About these data: all values are estimated by a machine-learned model of the named method and are neither calculated nor measured. Some random noise has been added.

Here the dopant segregation energy for interstitial tungsten at the interface that Si (100) forms with Rh (fcc) (remark: an idealized interface) is given by ML-r2SCAN as -2.3 eV.
The ML-r2SCAN data give the segregation energy (minimum dopant energy over interface sites minus its energy within the semiconductor) for the hydrogen interstitial at the buried interface of Hf₃Ge₂-covered Si (100) (remark: an idealized interface) as about -1.0 eV.
Based on ML-r2SCAN, the segregation energy (best interface site versus semiconductor bulk, negative values favour pile-up) for an interstitial oxygen atom sitting between the CoSi₂ film and the SiGe (100) surface (remark: an idealized interface) is estimated at about -1.39 eV.
ML-r2SCAN | the sulfur interstitial at the junction of ZrOs and Si (100) (remark: an idealized interface) | solute segregation energy (energy with the dopant at its preferred interface site less that with it in the semiconductor) | -2.2 eV
Applied to zinc occupying one Si site at an interface site in the ZrGe/SiGe (100) stack (remark: an idealized interface), ML-r2SCAN gives the dopant segregation energy as -0.9 eV.
When a single boron interstitial at an interface site in the VNi₂/Ge (100) stack (remark: an idealized interface) is treated with ML-r2SCAN, the segregation energy (negative when the best interface site is more stable than a site inside the semiconductor) is -3.2 eV.
The best-site segregation energy (interface minus semiconductor interior) obtained with ML-r2SCAN for silver at an interstitial site sitting between the a-Sc₀.₉Hf₀.₁O₁.₅₅ film and the Si (100) surface (remark: an idealized interface; a learned potential made the glass) is -0.96 eV.
For an interstitial gold atom at the junction of ZrZn and Ge (110) (remark: an idealized interface), the ML-r2SCAN interface segregation energy (lowest-energy interface site minus semiconductor bulk site) is -2.5 eV.
For reference, the ML-r2SCAN solute segregation energy (energy with the dopant at its preferred interface site less that with it in the semiconductor) for substitutional antimony at the junction of RhSi (FeSi type) and Si (100) (remark: an idealized interface) is about -0.9 eV.
With ML-r2SCAN, the best-site segregation energy for the Pd₂Ga/Si (110) interface with substitutional indium (remark: an idealized interface) is about -1.6 eV.
